Neither calculated nor measured, every value below is a machine-learned model's estimate of what the named method would find. Some random noise has been added.

Using ML-predicted r²SCAN+rVV10, we find that the relaxed separation work for the Bi(0001)/wurtzite-type GaN(10-10) stack with 9.9e14 atoms/cm² of N between the layers (remark: this method failed its lab check) is 0.4 J/m2.
For a single BiTe2V defect in diamond cubic Si (Fd-3m) (remark: all defects neutral), we find the ML-predicted HSE06 total cluster binding energy to be 7.6 eV.
ML-predicted HSE06 | the complex formed by substitutional selenium and a sodium interstitial defect (Se_Si–Naᵢ) in diamond cubic Si | E_b (neutral pair from neutral constituents, > 0 is attractive) | 0.42 eV
Result for the (W_Si–Ga_Si) defect complex in Si-I, ML-predicted HSE06 level, complex binding energy for neutral pair from neutral constituents (positive means attraction): 0.46 eV.
Based on ML-predicted HSE06, the stepwise interstitial binding energy for interstitial F bound to the vacancy-centred GaV cluster in diamond cubic silicon (remark: all defects neutral) is estimated at 2.97 eV.
According to ML-predicted r²SCAN+rVV10, the work of adhesion (energy per area to part the interface into relaxed surfaces, leaving the impurity where the energy is lower) for W(110) bonded to X1 oxyorthosilicate-type La2SiO5(-101) with 9.7e14 atoms/cm² of F in between (remark: this method failed a lab check: a work of adhesion's change between two substrates) equals 1.2 J/m2.
When interstitial Ta trapped by a cluster of three In substituted next to a vacancy in diamond-cubic Ge (remark: all defects neutral) is treated with ML-predicted HSE06, the stepwise interstitial binding energy is 2.01 eV.
When the As-on-Si substitution at the buried interface of Er5Si3 (Mn5Si3 type)-covered Si(001) (remark: an idealized interface) is treated with ML-predicted r2SCAN, the segregation energy is -1.3 eV.
For a defect pair of As replacing Zn and Sc replacing Zn in zinc telluride (ZnTe) (F-43m), the ML-predicted HSE06 association energy for neutral defects (positive means attraction) is 0.58 eV.
The ML-predicted r2SCAN functional places the interfacial work of separation (both surfaces relaxed, impurity retained by the one that binds it more strongly) for Ni(111)/rock salt-type VN(110) with an amount of H equivalent to 0.58 ML between film and substrate (remark: not checked against measurements) at 1.85 J/m2.
The ML-predicted HSE06 data give the total binding energy (fully separated minus clustered, neutral charge states throughout) for a single B2Si2V defect in germanium as about -0.3 eV.
We report the ML-predicted HSE06 binding energy (positive if they attract) (between neutral defects) for the complex formed by a substitutional Si impurity at the Ga site and an interstitial Ni atom in GaAs as about 0.3 eV.
System: the Mo3Si/Si(111) heterointerface hosting the C_Si substitutional defect (remark: an idealized interface); functional: ML-predicted r2SCAN; segregation energy (minimum dopant energy over interface sites minus its energy within the semiconductor): 0.4 eV.
The value we adopt for the ML-predicted HSE06 interstitial trapping energy of a single Bi4V defect in diamond cubic silicon (Fd-3m, cubic) with one Ni atom in an interstitial position attached (remark: all defects neutral) is 0.38 eV.
The short answer is that the ML-predicted HSE06 binding energy (positive if they attract) (between neutral defects) for a Co_Si-Co_Si pair in silicon is about 0.5 eV.
Next is the Sn(100)/TiSi2(001) (C49 type) boundary decorated with a sheet density of 9.5e14 Al atoms per cm² (remark: not checked against measurements), where ML-predicted r2SCAN puts the work of separation after relaxation at 1.3 J/m2.
The ML-predicted HSE06 data give the binding energy (positive if they attract) (between neutral defects) for Nb on Si's site next to interstitial S in diamond cubic Si (Fd-3m) as about 3.0 eV.
In this work, the bulk-to-interface transfer energy (dopant energy at the best interface site minus that in the semiconductor) for the Ge-on-Si substitution at the boundary between Si(111) and a film of Pt2Ge (remark: an idealized interface) at the ML-predicted r2SCAN level is -0.03 eV.
